Rough figures, taken from calculations and perturbed at random

{"compound": "wurtzite AlN", "space_group": "P63mc", "system": "Si on Al's site next to a vacancy of N", "method": "approximate HSE06", "binding energy (positive if they attract) (Si_Al(-1) + v_N(-2) → Si_Al–v_N(-3)) [eV]": 3.38}
{"compound": "4H-CSi", "system": "C_Si-P_Si complex", "method": "approximate HSE06", "binding energy (positive if they attract) (Fermi level at the valence band's top) [eV]": 0.02}
{"compound": "OZn", "system": "Cu_Zn-Zn_i complex", "method": "approximate HSE06", "remark": "Cu_Zn–Zn_i(+2) has rearranged away from the named sites", "binding energy (positive if they attract) (Cu_Zn(0) + Zn_i(+2) → Cu_Zn–Zn_i(+2)) [eV]": 0.87}
{"compound": "cubic O3Y2", "space_group": "Ia-3", "system": "F_O-Zr_Y complex", "method": "approximate HSE06", "binding energy (positive if they attract) (between neutral defects) [eV]": 0.71}